ML-r2SCAN and r2SCAN+rVV10 gives Ba3Bi4 (P213) a reflectivity below the band gap of 0.36.
ML-DFT (r2SCAN) gives NiCoSn2 (Pmn21) a largest local moment of 1.0 μ_B.
ML-hybrid DFT (HSE06) gives Ge16H16CdO10Se (C2) an estimated band gap in the presence of spin-orbit coupling of 3.5 eV.
ML-DFT (r2SCAN) predicts that MnPt3V4O12 (Im-3) has a spin polarization of the density of states at the Fermi level of 91 %.
ML-r2SCAN+rVV10 gives AgBaSe2 (R3m) (temp. 300 K) a median group velocity of heat-carrying phonons of 1.5 km s⁻¹.
ML-DFT (r2SCAN) gives the (111) surface of Sr2HfTiO6 (Fm-3m) (from the bulk band edges) a conduction band minimum below the vacuum level of 1.4 eV.
ML-DFT (r2SCAN) gives ordered Ba1.5Ca1.5Ac (Immm) a root mean square (RMS) electron velocity on the Fermi surface of 2.5 ×10⁵ m/s.
ML-DFT (r2SCAN) predicts that Ag7Ti2 (P-3m1) has a N(EF) of 0.47 per eV per atom.
ML-DFT (r2SCAN) gives Mo4Mn3Ru (Pmmm) a real relative permittivity (n² − k²) at 633 nm of 0.
ML-DFT (r2SCAN) predicts that Na3MnCr3Te8 (R-3m) has an energy of cohesion of 3.0 eV per atom.
ML-r2SCAN + SOC predicts that C20H36V4Te4P2Se4 (P-1) has a magnitude of the valence-band spin splitting of 0.0 meV.
ML-DFT (r2SCAN) gives SiBi (R-3m) a net magnetization of 0.00 μ_B/atom.
ML-DFT (r2SCAN) gives CuTlF6 (P-1) a largest local moment of 1.1 μ_B.
ML-DFT (r2SCAN) gives Sr2Mg5Ir5 (Pmmm) a K of 96 GPa.
ML-DFT (r2SCAN) predicts that SmAg4Cd (F-43m) has a stiffness matrix element C12 of 74 GPa.
ML-HSE06 + SOC gives In0.625Ga0.375As/GaAs on InP(001) an estimated energy gap of In0.625Ga0.375As of 0.52 eV.